Estimates, from a fitted model

Columns: ML-estimated lattice parameter [ångströms]; ML-estimated volume per atom [Å³ per atom]; ML-estimated formation enthalpy [eV/at.]; ML-estimated Debye temperature θ_D [K]
I4_1/amd Fe2SrB2O6F2: 7.15 11.63 -2.6 454
I4/mcm SrTaO2P: 4.796 15.85 -2.5 375
P6_3/mmc Ru0.9Pt0.1: 4.555 13.74 -0.01 497
P6_3/mmc Ta2BGa: 3.350 14.04 -0.53 394
P213 Mn3Co0.75SiIr0.25: 6.94 12.45 -0.29 494
R-3c Ba3NdIrO6: 9.66 16.55 -2.7 298
P4/nmm V2As: 4.122 14.10 -0.51 423
I4/mmm Ba1.2Nd0.8CoO4: 4.163 14.53 -2.6 360
R3c BaZrAu2O6: 6.56 14.86 -1.9 274
P-3 Na2H6MoO6: 6.97 9.74 -1.4 396
I4/mmm NaFe4: 5.205 14.27 0.16 346
P6/mmm SrZn3Pd2: 5.913 18.55 -0.57 278
Fm-3m Ag0.26Mg0.74: 6.43 20.5 -0.10 309
I4/mmm Ba3Yb2Br2O5: 4.219 20.5 -3.2 252
P-62m Cr3Ag2TeS6: 8.19 18.62 -0.63 251
P4/nmm HfGeBa: 4.362 28.5 -0.59 191
Pm-3m Y3AlO: 4.760 20.9 -1.5 385
I4/mmm SrCu2N2: 3.709 13.72 -0.22 354
I4_1/a HTcO4: 5.424 12.93 -1.3 261
I-42d SrSnP2: 7.07 26.8 -0.66 259
P63cm K2Cu2C6Se6N6O3: 9.77 21.7 -0.09 168
I4/mmm SrLaRhO4: 4.081 13.86 -2.7 398
P-3m1 Si1.8Ga1.2Ni2: 4.003 12.93 -0.41 409
P6_3mc Dy3S4O12F: 10.05 15.23 -2.5 324